Estimates from a network trained on simulations for materials that may not exist:

Compound  Space group  Case  Method  Remark  Deepest defect level measured from the nearest band edge [eV]
ordered MnTe0.5Se0.5  P-4m2, #115  Ag replacing Mn  ML-r2SCAN+rVV10, against HSE06's band edges  -  0.71
Cu2CdPtSeS3  Cm  interstitial Cu  ML-r2SCAN, against HSE06's band edges  -  0.217
Li8SbNb7O24  R3  Ge on Sb's site  ML-r2SCAN, against HSE06's band edges  -  1.23
Cu2CdGeSe2S2  C2  Sb on Ge's site  ML-r2SCAN, against HSE06's band edges  -  0.407
Al2CTe  I-42d  interstitial P  ML-r2SCAN, against HSE06's band edges  -  0.481
Sr2GeO4  Pna21  interstitial H  ML-r2SCAN, against HSE06's band edges  -  1.52
chalcopyrite silver gallium ditelluride  -  Ti replacing Te  ML-r2SCAN+rVV10, against HSE06's band edges  -  0.452
Ag2 Al2 S1 Te3  C2, #5  Si interstitial defect  ML-r2SCAN, against HSE06's band edges  -  0.97
GaAl7O12  R-3  Ti on Ga's site  ML-r2SCAN, against HSE06's band edges  -  2.87
TiC  F-43m  Mn on Ti's site  ML-r2SCAN, against HSE06's band edges  -  0.55
Al7O10  R32  Mg on Al's site  ML-r2SCAN+rVV10, against HSE06's band edges  -  1.74
YDS  C2/m, #12  H interstitial defect  ML-r2SCAN, against HSE06's band edges  -  2.44
vanadia  P2_1/m, #11  Al replacing vanadium  ML-r2SCAN+rVV10, against HSE06's band edges  -  1.26
ordered MgTe0.5Se0.5  R3m, #160  Al replacing Mg  ML-r2SCAN+rVV10, against HSE06's band edges  -  0.418
Pt1 Rb2 S1 Se1  Imm2, #44  H interstitial defect  ML-r2SCAN, against HSE06's band edges  -  0.94
Y3EuO6  R-3  interstitial F  ML-r2SCAN, against HSE06's band edges  -  1.17
Ag2 O11 Te4  P-1, #2  C replacing O  ML-r2SCAN, against HSE06's band edges  -  1.23
As3 Ca3 K1 O12 Pd1  P1, #1  N replacing O  ML-r2SCAN, against HSE06's band edges  -  1.58
Sc2GeTe4  C2/m  Ag on Sc's site  ML-r2SCAN+rVV10, against HSE06's band edges  -  0.198
stannic oxide  P4_2/mnm, #136  Co replacing Sn  ML-r2SCAN, against HSE06's band edges  -  1.14
barium metasilicate  C2/c, #15  Co interstitial defect  ML-r2SCAN, against HSE06's band edges  -  2.34
Ge2 O7 Ta2  P2/c, #13  C replacing O  ML-r2SCAN+rVV10, against HSE06's band edges  -  1.34
monocalcium silicate  C2/c, #15  F interstitial defect  ML-r2SCAN, against HSE06's band edges  -  1.86
O6 Sn2 Zr1  P-31m, #162  Na interstitial defect  ML-r2SCAN, against HSE06's band edges  -  0.61
O3 Sr1 Zn2  Immm, #71  Li interstitial defect  ML-r2SCAN, against HSE06's band edges  -  0.205
lithium tetrabromopalladate  C2/m, #12  Tm replacing Pd  ML-r2SCAN+rVV10, against HSE06's band edges  4f levels left out  0.84
CuMgHgAlTe4  I-4  interstitial H  ML-r2SCAN, against HSE06's band edges  -  0.72
ordered W0.5Mo0.5S2  Pmma, #51  H interstitial defect  ML-r2SCAN+rVV10, against HSE06's band edges  -  0.52
indium(II) selenide  P6_3/mmc, #194  Pt replacing In  ML-r2SCAN+rVV10, against HSE06's band edges  -  0.49
Bi1 Cs3 O1  Cm, #8  H interstitial defect  ML-r2SCAN+rVV10, against HSE06's band edges  -  0.423
thorium nitride chloride  Pmmn, #59  C replacing N  ML-r2SCAN+rVV10, against HSE06's band edges  -  1.68
MgBeSi2Sb4  I-4  Hf on Sb's site  ML-r2SCAN, against HSE06's band edges  -  0.407